Values estimated by a neural network for possibly hypothetical materials (not simulated directly)

## Cs3PrSb2O6 [P-3m1, No. 164]
ML-DFT-HSE06 results
ε∞: 3.4

## magnesium indium tin nitride Mg5In7Sn2N13 [R3, No. 146]
ML-DFT-r2SCAN results
ion-clamped dielectric constant (r²SCAN): 6.6

## cesium rubidium thorium sulfide CsRbTh2S5 [Cmcm, No. 63]
ML-DFT-r2SCAN results
ion-clamped dielectric constant (r²SCAN): 4.7

## lanthanum gold tantalum oxide La8AuTa7O32 [P1, No. 1]
ML-r2SCAN and r2SCAN+rVV10 results
ε∞: 5.0